Approximate values from a learned model (not calculations):

At the ML-r2SCAN+U level, rhombohedral In2Nb6VCl18 in R-3 (calculated at 300 K) shows a lattice thermal conductivity κl in the absence of isotopic disorder of 0.6 W/mK.
At the ML-DFT-r2SCAN level, rhombohedral Y3Ag4AsS8 in R-3m (temperature: 300) shows an isotopically pure average lattice thermal conductivity at 300 K (r2SCAN, BTE) of 0.7 W/mK.
According to ML-r2SCAN+rVV10, rhombohedral Bi2Se2S in R-3m has an isotopically pure average lattice thermal conductivity at 300 K (r2SCAN, BTE) of 2.4 W/mK.
At the ML-DFT-r2SCAN level, Ra2CePtO6 in Pnnm shows an isotopically pure average lattice thermal conductivity at 300 K (r2SCAN, BTE) of 3.1 W/mK.
At the ML-DFT-r2SCAN level, Cd2SiS4 in I-42m shows an isotopically pure average lattice thermal conductivity at 300 K (r2SCAN, BTE) of 4 W/mK.
At the ML-DFT-r2SCAN level, monoclinic ZnInGa2As3Se in Pm (temperature: 300) shows an isotopically pure average lattice thermal conductivity at 300 K (r2SCAN, BTE) of 13 W/mK.
According to ML-DFT-r2SCAN, rhombohedral Ba3LaRhO6 in R-3c (calculated at 300 K) has a lattice thermal conductivity κl in the absence of isotopic disorder of 4 W/mK.
According to ML-r2SCAN+U, orthorhombic TmSc3O6 in Pnma (calculated at 300 K) has a lattice thermal conductivity κl in the absence of isotopic disorder of 4 W/mK.
According to ML-r2SCAN+rVV10, monoclinic Na2LiGaI4 in P2/m (calculated at 300 K) has a lattice thermal conductivity κl in the absence of isotopic disorder of 0.6 W/mK.
According to ML-r2SCAN+rVV10, orthorhombic H14C13O9 in Pca2_1 (calculated at 300 K) has a lattice thermal conductivity κl in the absence of isotopic disorder of 1.1 W/mK.
According to ML-DFT-r2SCAN, orthorhombic Sc2OSe2 in Ibam has an isotopically pure average lattice thermal conductivity at 300 K (r2SCAN, BTE) of 4 W/mK.
At the ML-DFT-r2SCAN level, orthorhombic B4CuO7 in Pmn2_1 (calculated at 300 K) shows a lattice thermal conductivity κl in the absence of isotopic disorder of 21 W/mK.
According to ML-DFT-r2SCAN, monoclinic LuNbS4 in P2/c (calculated at 300 K) has a lattice thermal conductivity κl in the absence of isotopic disorder of 2.8 W/mK.
According to ML-DFT-r2SCAN, triclinic NiPdO2 in P1 has an isotopically pure average lattice thermal conductivity at 300 K (r2SCAN, BTE) of 20 W/mK.
At the ML-DFT-r2SCAN level, monoclinic CsRbAl6Sn2Sb4 in Pm (temperature: 300) shows an isotopically pure average lattice thermal conductivity at 300 K (r2SCAN, BTE) of 1.0 W/mK.
At the ML-r2SCAN+rVV10 level, trigonal NaIrSeS in P3m1 shows an isotopically pure average lattice thermal conductivity at 300 K (r2SCAN, BTE) of 8 W/mK.
According to ML-DFT-r2SCAN, LaScAl2W2O12 in C2/c (at 300 K) has a lattice thermal conductivity κl in the absence of isotopic disorder of 4 W/mK.
At the ML-DFT-r2SCAN level, monoclinic ordered Hg0.0625Zn0.9375O in Cm (temperature: 300) shows an isotopically pure average lattice thermal conductivity at 300 K (r2SCAN, BTE) of 10 W/mK.
According to ML-r2SCAN+rVV10, tetragonal Ag6TaNbTe8 in P-4m2 has an isotopically pure average lattice thermal conductivity at 300 K (r2SCAN, BTE) of 1.9 W/mK.
At the ML-r2SCAN+rVV10 level, orthorhombic RbDyZnTe3 in Cmcm (calculated at 300 K) shows a lattice thermal conductivity κl in the absence of isotopic disorder of 1.1 W/mK.
At the ML-r2SCAN+rVV10 level, orthorhombic ordered SnTe0.25Se0.75 in Cmc2_1 (calculated at 300 K) shows a lattice thermal conductivity κl in the absence of isotopic disorder of 1.2 W/mK.
At the ML-DFT-r2SCAN level, triclinic Ac2La14S3O21 in P1 shows an isotopically pure average lattice thermal conductivity at 300 K (r2SCAN, BTE) of 3.0 W/mK.
At the ML-DFT-r2SCAN level, Mg2SiO4 in Pnma (at 300 K) shows a lattice thermal conductivity κl in the absence of isotopic disorder of 11 W/mK.
At the ML-DFT-r2SCAN level, tetragonal PdPtSe2 in I4_122 (temperature: 300) shows an isotopically pure average lattice thermal conductivity at 300 K (r2SCAN, BTE) of 17 W/mK.